crystal	symmetry	method	predicted least direct gap with spin-orbit coupling [eV]
AgAsS2	C2/c	ML-r2SCAN+rVV10	1.82
Cs4Li4CdHg3Te8	No. 13	ML-r2SCAN+rVV10	1.48
Al2Bi2O7	No. 4	ML-r2SCAN meta-GGA	1.54
BaZr(OH)6	No. 14	ML-HSE06 hybrid DFT	6.38
Rb2PbZnF6	No. 225	ML-HSE06 hybrid DFT	5.66
SrBi2ZrSe6	No. 146	ML-HSE06 hybrid DFT	1.23
AuAs3O6	P-1	ML-HSE06 hybrid DFT	3.10
In2ScGaO6	No. 82	ML-r2SCAN meta-GGA	2.70
CaBa2SnBr8	No. 10	ML-HSE06 hybrid DFT	3.97
MgGa2Br2Cl6	P-3	ML-HSE06 hybrid DFT	4.59
CaAsO2Br	No. 11	ML-r2SCAN meta-GGA	4.09
CaSiV2O8	No. 12	ML-r2SCAN meta-GGA	3.22
Ba4Sr6Pt15O40	P-1	ML-HSE06 hybrid DFT	2.63
RbNaHAuCl6	No. 4	ML-r2SCAN+rVV10	2.21
Na3Se4	C2	ML-HSE06 hybrid DFT	1.50
Na8HfSi6O18	No. 166	ML-r2SCAN meta-GGA	4.91
C10H10N4TaS4	No. 2	ML-HSE06 hybrid DFT	1.71
RhTe3Cl	P-1	ML-r2SCAN+rVV10	0.66
Cs6Al5Si4Sb7	No. 161	ML-HSE06 hybrid DFT	1.66
K2ZrWO6	No. 225	ML-HSE06 hybrid DFT	3.22
ZnSbF5	No. 14	ML-HSE06 hybrid DFT	5.47
PtSe2Cl2	No. 12	ML-HSE06 hybrid DFT	1.37
Rb2NaIrBr6	No. 148	ML-r2SCAN+rVV10	1.75
CaGeSe2	No. 2	ML-HSE06 hybrid DFT	1.43
SrSnSe3	No. 15	ML-HSE06 hybrid DFT	1.14
PbCaBr6	No. 148	ML-HSE06 hybrid DFT	1.61
RbCrUO6(NO3)	No. 14	ML-r2SCAN meta-GGA	2.35
BaSnF6	R-3m	ML-r2SCAN meta-GGA	6.24
LiMg2CoFeS5	No. 5	ML-GW (G₀W₀@r2SCAN)	1.74
CsRbI2O6	No. 173	ML-r2SCAN meta-GGA	3.82
BaSiS3	No. 15	ML-HSE06 hybrid DFT	4.01
CsRbPdCl4	No. 47	ML-HSE06 hybrid DFT	3.24